{"compound": "Fe1 Hf2 Ir9", "space_group": "No. 123", "method": "ML-r²SCAN", "lowest plasma frequency [eV]": 3.9}
{"compound": "Pt4 Th1", "space_group": "No. 87", "method": "ML-r²SCAN", "universal anisotropy index": 0.6}
{"compound": "I3 Mg4 Nb2 Ni3 Pt5", "space_group": "No. 25", "method": "ML-r²SCAN", "mean interband ε2 from 800 to 2500 nm": 16}
{"compound": "Br28 Hg3 Si1 Sn12", "space_group": "No. 10", "method": "ML-r2SCAN+rVV10", "electron density of states mass [m_e]": 1.1}
{"compound": "Ge1 Ra4 S8 Si1", "space_group": "No. 14", "method": "ML-HSE06", "predicted band gap with spin-orbit coupling [eV]": 3.5}
{"compound": "molybdenum oxytrichloride (MoOCl3)", "space_group": "No. 19", "system": "at 300 K", "method": "ML-r2SCAN+U", "frequency below which heat is carried (90%) [cm-1]": 280}
{"compound": "calcium hydride (CaH2)", "space_group": "No. 139", "method": "ML-r²SCAN", "Poisson ratio": 0.20}
{"compound": "Er2RhBi5", "space_group": "Cmcm", "method": "ML-r2SCAN+rVV10", "states at Fermi level with spin-orbit coupling [per eV per atom]": 0.47}
{"compound": "Ba1 Co4 Gd8 S20 Sr3", "space_group": "No. 129", "system": "(001) face, from the bulk band edges", "method": "ML-r²SCAN", "electron affinity [eV]": 4.4}
{"compound": "Cd1 La2 S4", "space_group": "No. 62", "method": "ML-r²SCAN", "distance to the next valence band [eV]": 0.00}
{"compound": "Ca1 O12 V3 W2", "space_group": "No. 167", "method": "ML-r²SCAN", "cohesive energy [eV/atom]": 6.3}
{"compound": "O16H18N2Zn", "space_group": "P-1", "method": "ML-r2SCAN+rVV10 shifted to the HSE06 gap", "refractive index at long wavelengths": 1.53}
{"compound": "Ca1 Cl6 K1 Sc1", "space_group": "No. 163", "method": "ML-r2SCAN+rVV10", "distance to the next conduction band [eV]": 0.0}
{"compound": "Cl13 Cs2 In3 Np2", "space_group": "No. 9", "method": "ML-r2SCAN+U", "largest spin moment within a sphere [μB]": 3.5}
{"compound": "Ca3P2F", "space_group": "C2/c", "method": "ML-r²SCAN", "electron density of states mass [m_e]": 3}
{"compound": "TbYGa3Ag2", "space_group": "Cmcm", "method": "ML-r²SCAN", "plasmonic quality −ε1/ε2 at 633 nm": 0.1}
{"compound": "K2HgS3", "space_group": "P21/c", "method": "ML-r2SCAN+rVV10", "volume [Å³/atom]": 28}
{"compound": "Hf1 In1 S5 Sb1", "space_group": "No. 156", "system": "Vac_In^{0} center, In-rich", "method": "ML-r2SCAN+rVV10", "unrelaxed formation energy [eV]": 3.7}
{"compound": "At1 P4 Rb1 S6", "space_group": "No. 191", "method": "ML-r²SCAN", "r2SCAN gap without the coupling [eV]": 1.9}
{"compound": "ordered Ag3Zn0.75Mg0.25", "space_group": "No. 123", "method": "ML-r²SCAN", "resistivity times mean free path along worst axis [×10⁻¹⁶ Ω m²]": 11}
{"compound": "Mg6AgAl2", "space_group": "P-62m", "method": "ML-r²SCAN", "lowest plasma frequency [eV]": 5.2}
{"compound": "Ga3 P6 Pd8 Pt16", "space_group": "No. 11", "method": "ML-r²SCAN", "interband ε2 (0.75 eV)": 46}
{"compound": "Al1 I1 Sn3", "space_group": "No. 8", "method": "ML-r²SCAN", "reflectance (550 nm) [%]": 46}
{"compound": "Mn2Ag", "space_group": "Pmma", "method": "ML-r²SCAN", "size of the spin polarisation at Fermi level [%]": 0}
{"compound": "Ag3 Ca1 Cd1 I6 Na3", "space_group": "No. 16", "method": "ML-r2SCAN+rVV10", "bulk over shear modulus": 2.5}
{"compound": "Au(001)/B-terminated HfB2(0001)", "method": "ML-r2SCAN+rVV10", "remark": "this method failed a lab check", "contact angle [degrees]": 0}
{"compound": "Cl18 Ge1 Pb2 Sn4 Tl2", "space_group": "No. 2", "method": "ML-r2SCAN+rVV10", "distance to the next valence band [eV]": 0.06}
{"compound": "CdCu2GeSe3Te", "space_group": "Cm", "system": "Gd substituting for Ge, at the defect's most favorable μ limit", "method": "ML-r2SCAN+rVV10 with HSE06 band edges", "remark": "further charges may be stable", "formation energy with Fermi level at valence band top (charge -1) [eV]": 2.2}
{"compound": "Fr2Rb4Hg3Te6", "space_group": "Pnma", "method": "ML-r2SCAN+rVV10", "predicted least direct gap [eV]": 1.5}
{"compound": "C7H6HgN4Se2", "space_group": "No. 14", "method": "ML-r2SCAN+rVV10", "hydrostatic bulk modulus [GPa]": 11}
{"compound": "Ti2Co2Ir2ZnIn", "space_group": "P-4m2", "method": "ML-r²SCAN", "interband ε2 (3 eV)": 23}
{"compound": "Cu1 N3 Zr4", "space_group": "No. 194", "method": "ML-r²SCAN", "remark": "probably metallic, and in good metals electrons carry most of the heat", "minimum lattice thermal conductivity [W/(m K)]": 1.4}